Approximate values: calculated results with some random noise added.

If you need the migration barrier (in all three dimensions) for diffusion of interstitial Cl in InP (singly negative), approximate HSE06 hybrid DFT gives about 1.22 eV.
Approximate HSE06 with spin–orbit coupling puts the hole barrier from the first layer into the second for In0.125Al0.3125Ga0.5625N/InGaN (In content 18.75%) grown on ZnO(0001) (remark: this method failed a lab check: barrier for holes) at -0.3 eV.
Result for Pmc2_1 AlGaN2(100) [wurtzite (11-20)]/I4/mmm Ba4Sb2O(001), approximate r2SCAN+rVV10 with HSE06 band edges level, valence offset (film less substrate): -2.3 eV.
System: a defect pair of a C atom occupying an O lattice site and a Hf atom occupying an Al lattice site (C_O–Hf_Al) in corundum (Al2O3) (remark: C_O–Hf_Al(+5) may not be converged; the host may rearrange around C_O–Hf_Al(+5)); functional: approximate HSE06 hybrid DFT; metastable transition level below conduction band (+6/+5): about 8.0 eV.
For the valence offset (film less substrate) for Pca2_1 ZrO2(100)/Fm-3m SrSe(100), the approximate r2SCAN+rVV10 with HSE06 band edges value is about -2.71 eV.
Going by approximate HSE06 hybrid DFT, the binding energy (positive if they attract) (between neutral defects) for a defect pair of a Cl atom occupying an O lattice site and a Na atom occupying a Zn lattice site (Cl_O–Na_Zn) in ZnO (remark: a level of Na_Zn may be missing) should be 3.3 eV.
The approximate r2SCAN meta-GGA data give the lowest energy found relative to the nearest pair (charge +3, 4.84 Å apart) for La on Sr's site next to a vacancy of O in tetragonal SrTiO3 (I4/mcm) (remark: sensitive to the host's soft mode; the perfect host can distort, which the reference lacks) as 0.0 eV.
The approximate r2SCAN meta-GGA functional places the vacancy formation energy for the Re–vacancy pair moving on the Ta sublattice in bcc Ta at about 3.2 eV.
For a system consisting of Ni solute in Pt at 400 K, the approximate r2SCAN meta-GGA segregation energy at the deepest site is -0.10 eV.
The partition energy (inside Si0.75Ge0.25 less inside Si) that approximate HSE06 hybrid DFT assigns to tellurium substituted for germanium or silicon at the interface of Si0.75Ge0.25 grown on Si(110) (1.19×10¹⁴/cm²) (remark: the alloy is an ordered stand-in) is -0.1 eV.
With approximate r2SCAN meta-GGA, the activation energy of diffusion for the Sn–vacancy pair moving on the Mo sublattice in Mo is 4.11 eV.
